Pnna BiNbO4(010) on Fd-3m Si(111), fit 3 / ML-r2SCAN+rVV10 (remark: this method failed a lab check) / work of separation: 1.52 J/m²
Fm-3m LiCl(100) on Pm-3m CuY3(111) / ML-r2SCAN+rVV10 (remark: this method failed a lab check) / work of separation: 0.67 J/m²
ThNiSn(110)/UO₂F₂(0001) junction / ML-r2SCAN+rVV10 (remark: this method failed a lab check) / work of separation: 1.89 J/m²
ZnSe(110)/SnO₂(110) junction, coincidence cell 3 / ML-r2SCAN+rVV10 (remark: this method failed a lab check) / work of separation: 0.76 J/m²
LiI(100)/tetragonal BaTiO₃(100) junction / ML-r2SCAN+rVV10 (remark: this method failed a lab check) / work of separation: 0.74 J/m²
ScGe₂(021)/BaSiF₆(112̄0) junction / ML-r2SCAN+rVV10 (remark: this method failed a lab check) / work of separation: 0.33 J/m²
Pna21 MgGeN2(010) on P-62m SrP(10-10) / ML-r2SCAN+rVV10 (remark: this method failed a lab check) / work of separation: 1.55 J/m²
Cu₃Sn(001)/CoB(110) junction / ML-r2SCAN+rVV10 (remark: this method failed a lab check) / work of separation: 2.87 J/m²
Nb₃Te(100)/CoPt(101) junction / ML-r2SCAN+rVV10 (remark: this method failed a lab check) / work of separation: 3.86 J/m²
Cu(100)/Cu₂CdSnS₄(001) junction / ML-r2SCAN+rVV10 (remark: this method failed a lab check) / work of separation: 1.36 J/m²
Ta₆S(101̄)/rhombohedral MoS₂(0001) junction / ML-r2SCAN+rVV10 (remark: this method failed a lab check) / work of separation: 1.77 J/m²
cubic CdS(110)/SiGe(110) junction / ML-r2SCAN+rVV10 (remark: this method failed a lab check) / work of separation: 1.66 J/m²
Sr₃P₂O₈(0001)/RbDyO₂(0001) junction / ML-r2SCAN+rVV10 (remark: this method failed a lab check) / work of separation: 0.76 J/m²
P21/c As2Se3(010) on Pm-3m BaZrO3(100) / ML-r2SCAN+rVV10 (remark: this method failed a lab check) / work of separation: 0.42 J/m²
Ni₃Sn₄(100)/CoSi(111) junction / ML-r2SCAN+rVV10 (remark: this method failed a lab check) / work of separation: 3.45 J/m²
Li₃N(101̄0)/BaSnO₃(100) junction, coincidence cell 4 / ML-r2SCAN+rVV10 (remark: this method failed a lab check) / work of separation: 2.56 J/m²
Hf(101̄1)/As₂Se₃(010) junction / ML-r2SCAN+rVV10 (remark: this method failed a lab check) / work of separation: 3.23 J/m²
rhombohedral GeTe(112̄0)/AgGaTe₂(110) junction / ML-r2SCAN+rVV10 (remark: this method failed a lab check) / work of separation: 0.56 J/m²
Ta₂O₅(100)/Te₂SeO₇(110) [Pmn2₁] junction / ML-r2SCAN+rVV10 (remark: this method failed a lab check) / work of separation: 0.77 J/m²
PdCu₃(110)/CdCl₂(0001) junction / ML-r2SCAN+rVV10 (remark: this method failed a lab check) / work of separation: 0.54 J/m²
Sr₂TiO₄(001)/MnF₂(100) junction / ML-r2SCAN+rVV10 (remark: this method failed a lab check) / work of separation: 0.70 J/m²
Fm-3m TbAs(100) on Fm-3m PbTe(100) / ML-r2SCAN+rVV10 (remark: this method failed a lab check) / work of separation: 0.75 J/m²
NiSi₂(110)/WSe₂(0001) junction / ML-r2SCAN+rVV10 (remark: this method failed a lab check) / work of separation: 0.37 J/m²
ZnSe(100)/IrSb₃(110) junction / ML-r2SCAN+rVV10 (remark: this method failed a lab check) / work of separation: 1.11 J/m²